Estimated by a model fitted to DFT

With estimated r2SCAN+rVV10, we obtain for Nb(110) on Pd2Si(0001) (Fe2P structure) (remark: this method has passed no lab check, and failed one on pairs that react) an interface separation energy of 3.8 J/m2.
With estimated r2SCAN+rVV10, we obtain for R-3m PtCoO2 (0001) on R-3m Sb (0001) a work of separation per unit area of 3 J/m2.